## Sr2SiTiAs4 (P2/m)
ML-DFT (r2SCAN) results
reflectance at 450 nm: 37.3 %

## CoMn3As2 (R3m)
ML-DFT (r2SCAN) results
reflectance at 450 nm: 44.9 %

## YTe (P63/mmc)
ML-DFT (r2SCAN) results
reflectance at 450 nm: 17.6 %

## ZnAu12Ni3 (P4/mmm)
ML-DFT (r2SCAN) results
reflectance at 450 nm: 53.8 %